Crystal	Symmetry	Functional	Remark	Result
BaGe4La2	Immm	ML-r²SCAN	-	G 34.3 GPa
HfTeTi	P-3m1	ML-r2SCAN+D4	-	G 30.5 GPa
a-Ge0.41B0.24Al0.2Si0.15Ox	-	ML-r2SCAN+rVV10	a learned potential made the glass	mass per unit volume 2.97 g/cm3
HfO8SrV2	P-3m1	ML-r²SCAN	-	electron effective mass 1.39 m_e
a-Y0.42Al0.28Si0.18Ta0.12Ox	-	ML-r²SCAN	a learned potential made the glass	formation energy per atom -3.37 eV atom⁻¹
C11Mo9Re3V4	Cmm2	ML-r²SCAN	-	plasma energy ħω_p (r2SCAN) 3.35 eV
Au6MnZn	Pcca	ML-r²SCAN	-	E_form -0.16 eV atom⁻¹
Sn(100) coating on rutile-structured IrO2(100)	-	ML-r2SCAN+rVV10	this method failed a lab check	separation work 2.37 J/m2